junction between In₀.₅Ga₀.₅As₀.₅₆₂₅P₀.₄₃₇₅ and GaAsSb (43.75% Sb) on GaAs(001) / ML-HSE06 + SOC (remark: this method failed a lab check) / VBO (In₀.₅Ga₀.₅As₀.₅₆₂₅P₀.₄₃₇₅ relative to GaAs₀.₅₆₂₅Sb₀.₄₃₇₅): -0.66 eV
junction between In₀.₂₅Ga₀.₇₅As₀.₇₅Sb₀.₂₅ and cadmium sulfide on In₀.₅₅Ga₀.₄₅As(001) / ML-HSE06 + SOC (remark: this method failed a lab check) / VBO (In₀.₂₅Ga₀.₇₅As₀.₇₅Sb₀.₂₅ relative to CdS): 1.63 eV